Ta2Cu5Te8 (I4/m) was studied in ML-r²SCAN+rVV10, where its R at λ = 550 nm equals 36.9 %. Within ML-r2SCAN, InIr₂Ru₂Sb₂Ta (No. 129) is found to have a R at λ = 550 nm of 52.5 %. Within ML-r²SCAN+rVV10, CIn₂La₂Zr₂ (No. 139) is found to have a R at λ = 550 nm of 48.5 %. Within ML-r2SCAN, CaGaPt₃ (No. 74) is found to have a R at λ = 550 nm of 55.8 %. V2MoB6 (P6/mmm) was studied in ML-r2SCAN, where its R at λ = 550 nm equals 61.1 %. Within ML-r2SCAN, Hf₄Mn₁₆Mo₃Ti (No. 19) is found to have a R at λ = 550 nm of 55.9 %. SrMg9Ge2 (I41/amd) was studied in ML-r2SCAN, where its R at λ = 550 nm equals 68.7 %. BaCu₄Ga₂ (No. 140) was studied in ML-r2SCAN, where its R at λ = 550 nm equals 47.0 %. In₃N₃Pt₂ (No. 189) was studied in ML-r2SCAN, where its R at λ = 550 nm equals 36.7 %. Within ML-r2SCAN, Ge₉Ni₂₅ (No. 147) is found to have a R at λ = 550 nm of 55.6 %. Within ML-r2SCAN, Cu₂Sn₂Th (No. 139) is found to have a R at λ = 550 nm of 55.0 %. Al₂MgRu₅ (No. 139) was studied in ML-r2SCAN, where its R at λ = 550 nm equals 59.7 %. Al₄Cu₂Sr₃ (No. 12) was studied in ML-r2SCAN, where its R at λ = 550 nm equals 56.2 %. Within ML-r2SCAN, AuCa₂Ga₁₆Mg₂ (No. 139) is found to have a R at λ = 550 nm of 74.2 %. AlRu₅Zr₄ (No. 123) was studied in ML-r2SCAN, where its R at λ = 550 nm equals 49.6 %. BeIn₅MgRh₈V (No. 164) was studied in ML-r2SCAN, where its R at λ = 550 nm equals 52.9 %. Within ML-r2SCAN, Ba₂Cu₅Mg₅ (No. 38) is found to have a R at λ = 550 nm of 65.0 %. Within ML-r2SCAN, CrNiRhRu (Pmmm) is found to have a R at λ = 550 nm of 69.2 %. La₄OP₂Re (No. 63) was studied in ML-r²SCAN+rVV10, where its R at λ = 550 nm equals 36.8 %. Cu6Sn (R-3m) was studied in ML-r2SCAN, where its R at λ = 550 nm equals 56.5 %. PdPt5In (P4/mmm) was studied in ML-r2SCAN, where its R at λ = 550 nm equals 67.6 %. Within ML-r2SCAN, Y3N2Bi (P63/mmc) is found to have a R at λ = 550 nm of 45.7 %. Within ML-r2SCAN, AuIn₂Pd₈ (No. 12) is found to have a R at λ = 550 nm of 59.1 %. KRu₁₆Si₇Ta₂₄ (No. 65) was studied in ML-r2SCAN, where its R at λ = 550 nm equals 53.8 %.